Machine-learning estimates, not calculations

| crystal | functional | remark | result |
|---|---|---|---|
| Mo₂B (101) with an Au (001) overlayer | ML-estimated r2SCAN+rVV10 | this method has passed no lab check, and failed one on pairs that react | interfacial cleavage energy 3.44 J/m^2 |
| hexagonal Co (101̄0)/tetragonal CuAl₂ (110) | ML-estimated r2SCAN+rVV10 | - | work of separation (WoS) 3.95 J/m^2 |
| P4/mmm TaRu(110) on P6/mmm MgB2(0001) | ML-estimated r2SCAN+rVV10 | - | work of separation (WoS) 6.12 J/m^2 |
| Cmcm ZrGe2(010) on Fd-3m LaPt2(110) | ML-estimated r2SCAN+rVV10 | - | work of separation (WoS) 2.82 J/m^2 |